Values estimated by a neural network.

1. NbAg$_3$Te$_2$Se$_2$ (No. 35): ML-r2SCAN+rVV10 effective mass of a hole (m*$_h$) 0.5 m0
2. Zr$_3$Tm$_4$O$_{12}$ (No. 2): ML-r2SCAN+rVV10 effective mass of a hole (m*$_h$) 6 m0